ML estimates for real and hypothetical materials (not calculations).

At the ML-DFT-r2SCAN level, Au9Rh3In4O24 in #164 shows a clamped-ion permittivity ε_∞ computed with the r2SCAN functional of 7.5.
According to ML-DFT-r2SCAN, Mg3PTe4 in #121 (calculated at 300 K) has a lattice thermal conductivity without isotope scattering of 2.7 W/(m·K).
At the ML-HSE06+SOC level, the Al0.6875Ga0.3125As0.5P0.5–MgSe heterointerface on InP(001) (remark: this method failed a lab check) shows a band offset VBM(first layer) − VBM(second layer) of 1.6 eV.
At the ML-r2SCAN+rVV10 level, the (021) facet of PtCaLi in #63 shows a workfunction of 2.7 eV.
According to ML-DFT-r2SCAN, AgCu2YO6 in #15 has a formation energy per atom of -1.2 eV per atom.
According to ML-DFT-r2SCAN, Re solute in Ti at 700 K has a grain boundary segregation free energy of -0.4 eV.
At the ML-DFT-r2SCAN level, CoPd3Mg8 in P2/m shows a ρ(300 K) of 12 μΩ-cm.
According to ML-DFT-r2SCAN, VAl3Ti8 in #38 has a ħω_p of 1.7 eV.
At the ML-r2SCAN+rVV10 with HSE06 band edges level, tetragonal Ba2ZrO4(110) contacted by cubic TiN(100) (remark: this method failed a lab check) shows an electron Schottky barrier of 0.6 eV.
According to ML-r2SCAN+rVV10 with HSE06 band edges, single-layer PdS2/Pt(110) (remark: this method failed a lab check) has an electron Schottky barrier of 0.8 eV.
At the ML-DFT-r2SCAN level, CuGa4GeAs4P in #115 shows a ρ(300 K) of 45 μΩ-cm.
At the ML-r2SCAN on a learned potential's paths level, migration of the nitrogen vacancy in Zr2Sc6N in #164 (path: the easiest) shows a migration barrier of 2.6 eV.
At the ML-HSE06+SOC level, the GaAs0.125Sb0.875–Cd0.3125Mg0.6875Se0.875Te0.125 heterointerface on Hg0.1875Zn0.8125S(110) (remark: this method failed a lab check) shows a band offset CBM(second layer) − CBM(first layer) of -0.1 eV.
According to ML-DFT-r2SCAN, a crystalline Hf3ZrC4 gate electrode on a-Al2O3 (remark: a learned potential made the glass) has an unrelaxed W_ad of 1.5 J/m2.
According to ML-DFT-HSE06, PuS2O8 in #146 has a predicted energy gap of 3.0 eV.
At the ML-DFT-HSE06 level, the (011) facet of YB3O6 in #66 (from the bulk band edges) shows an E_vac − E_VBM of 8.6 eV.